# ML estimates for materials that may not exist

## K3TlCl6 in P21/c
ML-r2SCAN+rVV10 results
heat of formation: -1.80 eV per atom

## amorphous HfSiO4 covered by InW, interfacial oxygen 7 nm⁻²
ML-r²SCAN results
remark: a learned potential made the glass
ideal work of separation with unrelaxed surfaces: 1.37 J m-2

## HfO2 in P-3m1, V_O
ML-r2SCAN+rVV10 with HSE06 band edges results
remark: further charges may be stable
ε(+/0) − E_v: 3.98 eV

## Nb6VSn in Pm-3
ML-r²SCAN results
B_0: 169 GPa

## NaBaBrCl2 in Pnma
ML-r²SCAN results
B_0: 25.8 GPa

## YAl2Sn3Sb3O15 in P4mm
ML-r²SCAN results
hole mass: 1.91 m₀

## YCuThTe4 in P2/m, V_Y
ML-r2SCAN with HSE06 band edges results
remark: further charges may be stable
ε(0/-) − E_v: 0.18 eV

## MgBe4Se3S2 in Cmc21
ML-r2SCAN+rVV10 results
CBM effective mass: 0.46 m₀

## amorphous La0.6Ta0.4O1.9 on GaP
ML-r2SCAN with hybrid band edges results
remark: a learned potential made the glass; this method failed a lab check
conduction band offset (La0.6Ta0.4O1.9 relative to GaP): 1.36 eV

## Ni (111) bonded to LiCl (001) (rock salt structure)
ML-r2SCAN+rVV10 with HSE06 band edges results
Φ_Bn: 3.82 eV

## (001)-oriented LiZnInAsP surface in Pmm2
ML-r²SCAN results
γ_surf: 0.60 J m-2

## RuSeS in P213
ML-r²SCAN results
shear modulus μ: 113 GPa